All values below are estimates from a machine-learned model of what the named method would give, not calculations or measurements. Some random noise has been added.

Our ML-estimated HSE06 estimate of the pair binding energy for a defect pair in quartz-type GeO2 with the Bi-on-O substitution next to the Cr_i defect (remark: all defects neutral) is 1.89 eV.
For the interface between Cu(001) and Ti-ended aluminium diboride-type TiB2(0001) containing an amount of O equivalent to 0.92 ML (remark: this method has passed no lab check, and failed one on pairs that react), the ML-estimated r2SCAN+rVV10 relaxed separation work (lower of the values for leaving the impurity on the film or on the substrate) is 1.33 J/m2.
The ML-estimated r2SCAN+rVV10 prediction for the impurity-modified work of separation of the interface between Pd(111) and Ta2O5(100) (B-type pentoxide structure) containing 1.3e15 atoms/cm² of F (remark: this method failed a lab check: a work of adhesion's change between two substrates) is 0.76 J/m2.
Result for the In3SnV complex in Ge, ML-estimated HSE06 level, total binding energy (fully separated minus clustered, neutral charge states throughout): 3.9 eV.
Evaluating the binding energy (separated minus paired, all defects neutral) for Al2O3 (C2/m) containing Ag at an interstitial site and a single Au atom replacing Al as nearest neighbours with ML-estimated HSE06 gives 4.80 eV.
For the incremental binding energy (separate cluster and interstitial minus the combined complex, all neutral) for the Mo interstitial trapped by a vacant site bordered by two As in substitutional positions in Ge, the ML-estimated HSE06 value is about 2.75 eV.
Note that the ML-estimated r2SCAN interface segregation energy for interstitial Fe at the junction of amorphous SiO1.22N0.52 and SiGe(001) (remark: an idealized interface; a learned potential made the glass) is -0.7 eV.
The short answer is that the ML-estimated HSE06 complex binding energy (sum of the two neutral formation energies minus that of the neutral pair) for one Cr atom in place of a host Si atom in the first coordination shell of La substituting for N in Si2N2O (Cmc21) is about 2.72 eV.
Q: What is the ML-estimated HSE06 pair binding strength (energy by which the neutral pair lies below its separate neutral constituents) for the first-neighbour pair formed by Re on the Si sublattice and Li at a site normally held by Ge in SiGe (F-43m)? A: about 2.5 eV.
Within ML-estimated r2SCAN, the work of separation for Ru(0001) in contact with B-type pentoxide-type Nb2O5(111) across an interface containing B impurities at 1.2e15 cm⁻² (remark: not checked against measurements) comes to 1.07 J/m².
The pair binding energy (neutral charge states, negative if unbound) that ML-estimated HSE06 assigns to interstitial F paired with Mo at a site normally held by Ga at nearest-neighbour distance in InGaAs2 (P-4m2) is 2.0 eV.
The ML-estimated r2SCAN result for the segregation energy (minimum dopant energy over interface sites minus its energy within the semiconductor) of the Zn-on-Si substitution at the Ni3Ge/SiGe(001) interface (remark: an idealized interface) is -1.15 eV.
Density functional theory with ML-estimated r2SCAN+rVV10 puts the interfacial work of separation for a layer of Al(001) on a substrate of TaSi2(0001) (C40 structure) with 1/3 ML of O sandwiched between them (remark: this method has passed no lab check, and failed one on pairs that react) at about 2.1 J/m2.
For the pair binding energy of the nearest-neighbour configuration of a substitutional Zn atom and an extra Pd atom between lattice sites in germanium (remark: all defects neutral), ML-estimated HSE06 yields 1.2 eV.
If you need the binding energy (drop in energy from two distant neutral defects to one neutral pair) for a pair of adjacent defects in SiGe comprising the Zr interstitial and an extra Au atom between lattice sites, ML-estimated HSE06 gives about 1.6 eV.
The ML-estimated HSE06 number for the binding energy (drop in energy from two distant neutral defects to one neutral pair) of interstitial Mn in the first coordination shell of substitutional Au on the W site in bulk 2H-WSe2 is 2.81 eV.
If ML-estimated r2SCAN+rVV10 is used for the Cu(001)/Si2N2O(010) (sinoite structure) boundary decorated with 9.9 atoms of N per square nanometre (remark: this method failed its lab check), the resulting relaxed interfacial work of separation is 1.0 J/m².
